The ML-estimated formation enthalpy of NaHCl₂ [R3̄m] is of order -1.50 eV per atom.